Sc3Tc2Zn2 in Cmmm / ML-DFT (r2SCAN) / ΔE_f -0.31 eV per atom
Mn2Ta9S6 in P-62m, single Mn ↔ S site swap, charge: 0 / ML-DFT (r2SCAN) / swap energy ΔE_swap for two nearby atoms 2.56 eV
Ni2WO5 in Cmcm, (010)-oriented surface, from the bulk band edges / ML-hybrid DFT (HSE06) / ionization energy 7.80 eV
Zr3Cu gate on a-HfSiO4, interfacial oxygen 2 nm⁻² / ML-DFT (r2SCAN) (remark: a learned potential made the glass; this method failed a lab check) / eWF 3.96 eV
mercury thiogallate in I-4, (100)-oriented surface / ML-r2SCAN+rVV10 / surface energy per unit area 0.62 J m⁻²
a-Fe70B23C7 / ML-DFT (r2SCAN) (remark: a learned potential made the glass) / density 7.17 g/cm^3
Al0.375Ga0.625As0.25Sb0.75–In0.25Al0.75As0.375Sb0.625 heterointerface, coherently strained to (001)-oriented AlSb / ML-HSE06+SOC (remark: this method failed a lab check) / valence band step from the second layer to the first layer 0.29 eV
Y2BiO2 in I4/mmm, neutral Bi vacancy, Bi-rich / ML-DFT (r2SCAN) / defect formation energy 1.09 eV
Tl2HgBr2F2 in I4/mmm / ML-r2SCAN+rVV10 / predicted VBM–CBM gap 1.88 eV
Cs8Cu4O11 in P1 / ML-r2SCAN+U+rVV10, with HSE06's ε∞ / static ε_r 7.9
Ba4ZrNi4Ge in P-4m2 / ML-r2SCAN, quasi-harmonic to first order / r²SCAN orientation-averaged coefficient of linear thermal expansion at 300 K 14.9 ×10⁻⁶ K⁻¹
VS2 contact to monolayer PdS2 / ML-r2SCAN+rVV10 / unrelaxed work of separation W_sep 0.31 J m⁻²
BaAs2O6 in P-1, substitutional F impurity at the O site / ML-r2SCAN with HSE06 band edges (remark: further charges may be stable) / (0/−1) level relative to the valence band maximum 3.21 eV
Mn5Co in P-3m1, (10-10)-oriented surface / ML-DFT (r2SCAN) / surface energy per unit area 1.87 J m⁻²
SrCaY4 in P4/nbm / ML-DFT (r2SCAN) / compression modulus 26.7 GPa
GePbF4 in P-1 / ML-DFT (r2SCAN) (remark: without LO-TO splitting) / highest Γ-point phonon frequency 491 1/cm
a-W64Ni36 / ML-DFT (r2SCAN) (remark: a learned potential made the glass) / formation energy 0.28 eV per atom
Pd with Zn in solid solution (550 K) / ML-DFT (r2SCAN) / free energy of solute segregation to grain boundaries -0.12 eV
Nb3Ge on GaN(10-10) / ML-r2SCAN with HSE06 band edges (remark: this method failed a lab check) / n-type barrier height 0.90 eV
Ir2V2O7 in P-1 / ML-DFT (r2SCAN) / hole effective mass m_p* 2.50 mₑ
Sm3YHg4I4O24 in P312, neutral Hg vacancy, mercury-rich environment / ML-DFT (r2SCAN) / defect formation energy 3.80 eV
Fe2IrC in P63/mmc, neutral Fe vacancy, iron-rich environment / ML-DFT (r2SCAN) / defect formation energy 1.12 eV
Pd(111) on Sr-ended SrSnO3(010) (orthorhombic perovskite structure) / ML-r2SCAN+rVV10 with HSE06 band edges / n-type barrier height 1.10 eV
NbMg gate on a-ZrO2 / ML-DFT (r2SCAN) (remark: a learned potential made the glass) / unrelaxed work of separation 2.08 J m⁻²
PtSeO bilayer / ML-r2SCAN+rVV10 (remark: this method failed a lab check) / work of adhesion 0.361 J m⁻²
LiMnP in Pbam, (110) surface, from the bulk band edges / ML-DFT (r2SCAN) / ionization energy 3.17 eV
beryllium chloride in Ibam / ML-r2SCAN and r2SCAN+rVV10 / static ε_r 3.62
La2ZnZrO6 in Cmc21 / ML-r2SCAN+rVV10 / hole effective mass m_p* 2.28 mₑ
Sb4TlSe7 in P-3m1 / ML-PBEsol+SOC / electron-phonon resistivity at 300 K 158 μΩ·cm
RhIrPd in Pmmn / ML-r2SCAN+rVV10 / ΔE_f 0.04 eV per atom
Zn7CuO8 in P4/mmm, (001)-oriented surface / ML-RPBE / N adsorption energy (RPBE) 2.66 eV
Fe(110) on top of LaScO3(001) / ML-r2SCAN+rVV10 with HSE06 band edges / n-type barrier height 1.89 eV